Compound & Theory & Remark & Wetting angle θ [degrees] \\
\hline
Ag(111)/Sn-terminated Ti2SnC(0001) & ML-r²SCAN+rVV10 & this method failed a lab check & 60 \\